Estimates, from a fitted model

For each compound: ML-estimated coefficient of linear thermal expansion [10⁻⁶/K]; ML-estimated Debye temperature [K]; ML-estimated thermal conductivity [W/(m K)]
PdSeS₃, 16 187 5.6
Ca₂NiP₂, 16 380 17
K₈SiTe₆, 33 142 0.73
tetragonal Cs₃MnH₅ (I4/mcm, No. 140), 25 166 1.4
Pd₀.₉₆Ni₀.₀₄, 12 279 68
GaCo₃, 13 368 32
Ta₃Fe₂, 7.8 328 9
Al1.002Ga0.003H0.95Cl0.05O2, 10 850 7.6
Re0.95Cr0.05, 6.5 396 33
Eu₅Al₂P₆, 12 283 2.0
AlCO₂, 9 747 17
CaCdSi, 16 344 2.6
Fe₂₃P₆, 10 341 10
Ag0.92Na0.08Br (Fm-3m), 33 142 0.38
Ba₆Zn₄Cu₂GeSe₁₃, 14 225 0.74
CSnTiZr, 9 441 27